NiTi₂B₃ (space group Pmmm, orthorhombic), Niᵢ migration, path: the easiest; ML-r2SCAN on a learned potential's paths; migration barrier: 0.66 eV